Rough figures, taken from calculations and perturbed at random.

In the case of InxAl1−xAs (x = 0.0625)/Al0.125Ga0.875As0.8125P0.1875 grown on GaP0.625Sb0.375(001), the valence band offset (In0.0625Al0.9375As relative to Al0.125Ga0.875As0.8125P0.1875) from approximate HSE06 + spin-orbit coupling is -0.48 eV.
Next is GaSb/In0.625Ga0.375As0.5Sb0.5 grown on GaSb(001), where approximate HSE06 + spin-orbit coupling puts the valence band offset (GaSb relative to In0.625Ga0.375As0.5Sb0.5) at 0.1 eV.
This section concerns AlxGa1−xSb (x = 0.25)/AlAs1−xSbx (x = 0.6875) grown on GaSb(001), whose valence band offset (Al0.25Ga0.75Sb relative to AlAs0.3125Sb0.6875) in approximate HSE06 + spin-orbit coupling is about 0.24 eV.
Note on Sr0.5Ca0.5Zr0.25Ti0.75O3/KTa0.5Sb0.5O3 on Sr0.5Ca0.5Zr0.25Ti0.75O3(001): valence band offset (Sr0.5Ca0.5Zr0.25Ti0.75O3 relative to KTa0.5Sb0.5O3) with approximate dielectric-dependent hybrid + spin-orbit coupling is 0.8 eV.
Approximate HSE06 + spin-orbit coupling puts the valence band offset (In0.0625Al0.125Ga0.8125As relative to GaAs) for In0.0625Al0.125Ga0.8125As/GaAs grown on GaAs(110) at -0.01 eV.
For CdS1−xSex (x = 0.4375)/Zn0.1875Mg0.8125S0.625Te0.375 grown on InP(001), approximate HSE06 + spin-orbit coupling gives the valence band offset (CdS0.5625Se0.4375 relative to Zn0.1875Mg0.8125S0.625Te0.375) as -0.31 eV.
For ZnS1−xTex (x = 0.375)/In0.0625Al0.125Ga0.8125As grown on Ge(110), the approximate HSE06 + spin-orbit coupling valence band offset (ZnS0.625Te0.375 relative to In0.0625Al0.125Ga0.8125As) is about -0.55 eV.
Within the approximate HSE06 + spin-orbit coupling approximation, the valence band offset (GaAs0.5Sb0.5 relative to In0.4375Al0.5625As) for GaAs0.5Sb0.5/In0.4375Al0.5625As on InP(110) takes the value 0.71 eV.
For GaAs1−xSbx (x = 0.875)/InxGa1−xSb (x = 0.125) grown on GaSb(001), we find the approximate HSE06 + spin-orbit coupling valence band offset (GaAs0.125Sb0.875 relative to In0.125Ga0.875Sb) to be 0.04 eV.
Our approximate dielectric-dependent hybrid + spin-orbit coupling estimate of the valence band offset (β-Al0.25Ga1.75O3 relative to β-Al0.75Ga1.25O3) for β-(AlxGa1−x)2O3 (x = 0.125)/β-(AlxGa1−x)2O3 (x = 0.375) grown on β-Al0.75Ga1.25O3(010) (remark: this method failed a lab check: barrier for holes) is about 0.13 eV.
For the valence band offset (Zn0.25Mg0.75S relative to MgS) for ZnxMg1−xS (x = 0.25)/MgS grown on GaAs(001), the approximate HSE06 + spin-orbit coupling value is 0.5 eV.
Applied to β-Al1.25In0.5Ga0.25O3/β-Ga2O3 on β-Ga2O3(−201) (remark: this method failed a lab check: barrier for holes), approximate dielectric-dependent hybrid + spin-orbit coupling gives the valence band offset (β-Al1.25In0.5Ga0.25O3 relative to β-Ga2O3) as 0.05 eV.
Going by approximate dielectric-dependent hybrid + spin-orbit coupling, the valence band offset (β-Al0.75In0.25GaO3 relative to β-Al1.25Ga0.75O3) for β-AlxIn1−xGaO3 (x = 0.75)/β-(AlxGa1−x)2O3 (x = 0.625) grown on β-Al1.25Ga0.75O3(010) (remark: this method failed a lab check: barrier for holes) should be 0.2 eV.
Approximate HSE06 + spin-orbit coupling | In0.8125Al0.1875P/In0.9375Al0.0625As0.75P0.25 on InP(001) | valence band offset (In0.8125Al0.1875P relative to In0.9375Al0.0625As0.75P0.25) | -0.42 eV
